Machine-learning estimates, not calculations

Calculations on a hexagonal PdTe(0001)/orthorhombic SrGd$_{2}$O$_{4}$(100) junction with estimated r2SCAN+rVV10 (remark: this method failed a lab check: work of separation) yield an ideal work of separation of 1 J m⁻². Calculations on a trigonal Zr$_{5}$Te$_{6}$(10$\bar{1}$1)/cubic NdSe(100) junction with estimated r2SCAN+rVV10 yield an ideal work of separation of 0.7 J m⁻². With estimated r2SCAN+rVV10, we obtain for a cubic Ba$_{3}$SnO(110)/α-CdP$_{2}$(100) junction (remark: this method failed a lab check: work of separation) an ideal work of separation of 1 J m⁻². Calculations on a tetragonal Ta$_{5}$Ge$_{3}$(110)/orthorhombic Ru$_{2}$Si(010) junction with estimated r2SCAN+rVV10 yield an ideal work of separation of 4.9 J m⁻². Calculations on a tetragonal MoSi$_{2}$(001)/orthorhombic Pt$_{2}$Ge$_{3}$(001) junction with estimated r2SCAN+rVV10 yield an ideal work of separation of 2.3 J m⁻². With estimated r2SCAN+rVV10, we obtain for Bi(0001) on a Ti-terminated 312 MAX-type Ti$_{3}$AlC$_{2}$(0001) substrate (remark: this method has passed no lab check, and failed one on pairs that react) an ideal work of separation of 2.2 J m⁻². With estimated r2SCAN+rVV10, we obtain for P4/mmm TiAl(101) on I-42d CuInSe2(101) (remark: this method failed a lab check: work of separation) an ideal work of separation of 1.9 J m⁻². Calculations on Pm-3m LaZn(111) on P-31c Ti3O(0001) with estimated r2SCAN+rVV10 yield an ideal work of separation of 2.9 J m⁻².